These notes report only estimates from a machine-learned model of what the named methods would give, not calculations or measurements. Some random noise has been added.

The short answer is that the ML-estimated HSE06 binding energy for neutral defects (positive if bound) for the N(O)-Mo(Y) associate in cubic Y2O3 is 2.49 eV.
In ML-estimated HSE06, the pair binding energy for neutral defects (> 0 is attractive) associated with the As-C pair (AsS–CS) in zinc-blende ZnS (No. 216) is 0.9 eV.
Method: ML-estimated HSE06; property: defect-defect binding energy; structure: Mn at a site normally held by Mo and the Cu_Mo substitutional defect side by side in monolayer MoSe2 (remark: all defects neutral); value: 1.0 eV.
The ML-estimated HSE06 binding energy (positive if they attract) (between neutral defects) for the Cl_i–C_Zn complex in zinc(II) oxide is 4.61 eV.
Modelling monolayer MoS2 in which a vacancy on the Mo sublattice has captured an adsorbed Cr atom with ML-estimated HSE06, one finds that the binding energy (neutral pair relative to its separate neutral parts, positive if bound) is 7.60 eV.
If ML-estimated HSE06 is used for a Ge dopant on a Zn site adjacent to an interstitial Al atom (Ge_Zn–Alᵢ) in zinc telluride (ZnTe), the resulting pairing energy (neutral pair from neutral constituents, energy released on pairing) is 1.1 eV.
Result for the (Ba_{Ga}–Sr_{Ga}) defect complex in GaSb-I, ML-estimated HSE06 level, E_bind (neutral pair from neutral constituents, energy cost of separating the pair): 1.0 eV.
Property: binding energy E_b (positive = bound) for neutral defects; system: the Ba–Co complex (Ba_{In}–Co_{i}) in zinc-blende InP; ML-estimated HSE06 value: about 1.6 eV.
Note on the Br_O-Pd_Cu complex in cuprite (Cu₂O): binding energy (positive if they attract) (between neutral defects) with ML-estimated HSE06 is 0.84 eV.
Q: What is the ML-estimated HSE06 pair binding energy (neutral defects, energy cost of separating the pair) for Na on Si's site next to interstitial Nb in beta-Si3N4 (P63/m)? A: 6.6 eV.
Applied to a defect pair of the copper self-interstitial and interstitial palladium in Cu2O (Pn-3m), ML-estimated HSE06 gives the pair binding energy (neutral pair from neutral constituents, positive = bound) as 1.3 eV.
Turning to a complex of a chlorine interstitial and a sodium interstitial in zircon-type ZrSiO₄, the ML-estimated HSE06 binding energy (energy cost of separating the pair) for neutral defects amounts to about 4.4 eV.
System: monolayer MoTe2 with a single Ag adatom sitting right next to one O atom in place of a host Mo atom; functional: ML-estimated HSE06; complex binding energy (sum of the two neutral formation energies minus that of the neutral pair): 1.7 eV.
With ML-estimated HSE06, the binding energy E_b (neutral defects, positive if bound) for Re on Si's site next to interstitial Cu in 4H-SiC (P63mc) is about 2.3 eV.
The entry for the (La_B–Bi_As) defect complex in cubic boron monoarsenide (F-43m) records the ML-estimated HSE06 pair binding energy for neutral pair from neutral constituents (energy cost of separating the pair) as 0.2 eV.
Checked the ML-estimated HSE06 pairing energy (positive = bound) for neutral defects for Co on Hf's site next to interstitial Na in HfO2 (Pca21) and got 5.8 eV.
Note that the ML-estimated HSE06 E_bind (positive if bound) for neutral defects for a Bi-on-O substitution adjacent to the Cu interstitial in fluorite ceria is 2.5 eV.
The table lists the ML-estimated HSE06 association energy (neutral pair from neutral constituents, > 0 is attractive) for phosphorus on the zinc site adjacent to a fluorine interstitial defect in wurtzite zinc(II) oxide as about 3.9 eV.
